Predictions of a model fitted to DFT for real and hypothetical materials

Calculations on rhombohedral In2LaIr9 [R-3m, rhombohedral] with ML-r2SCAN meta-GGA yield a plasma energy of 3.12 eV.
With ML-r2SCAN+rVV10, we obtain for rhombohedral ordered Zr0.25Ti0.75Te2 [R-3m, rhombohedral] a plasma energy of 2.10 eV.
Calculations on orthorhombic TiAgZn6 [Amm2, orthorhombic] with ML-r2SCAN meta-GGA yield a plasma energy of 3.77 eV.
With ML-r2SCAN, from the Fermi surface, we obtain for orthorhombic YGe [Pnma, orthorhombic] an average plasma frequency ω_p of 3.60 eV.
Calculations on Ta3NbVAu [I4/mmm] with ML-r2SCAN meta-GGA yield a plasma energy of 3.81 eV.
Calculations on Ti5Re4Al [R-3m] with ML-r2SCAN meta-GGA yield a plasma energy of 4.05 eV.
Calculations on orthorhombic Mg6Ag5Pd [Immm, orthorhombic] with ML-r2SCAN meta-GGA yield a plasma energy of 7.68 eV.
Calculations on Th2Ge3Sb [Cmmm] with ML-r2SCAN meta-GGA yield a plasma energy of 4.03 eV.
With ML-r2SCAN meta-GGA, we obtain for Sc2ZrZn6 [P6/mmm] a plasma energy of 4.52 eV.
With ML-r2SCAN meta-GGA, we obtain for rhombohedral LaMgAl2Au4 [R-3m, rhombohedral] a plasma energy of 5.14 eV.
With ML-r2SCAN meta-GGA, we obtain for orthorhombic BaMgGa13Ni13 [Pmma, orthorhombic] a plasma energy of 3.99 eV.
With ML-r2SCAN meta-GGA, we obtain for orthorhombic Ti4AgCo2 [Cmcm, orthorhombic] a plasma energy of 2.62 eV.
With ML-r2SCAN meta-GGA, we obtain for trigonal HfSc3Zn2 [P-3m1, trigonal] a plasma energy of 2.81 eV.
Calculations on tetragonal ordered Hf5Te0.5Se1.5 [I4/mmm, tetragonal] with ML-r2SCAN+rVV10 yield a plasma energy of 3.01 eV.
With ML-r2SCAN meta-GGA, we obtain for tetragonal SrLa11Al32In2Co6 [P4/mmm, tetragonal] a plasma energy of 2.17 eV.
Calculations on orthorhombic ScYInMg [Amm2, orthorhombic] with ML-r2SCAN meta-GGA yield a plasma energy of 2.75 eV.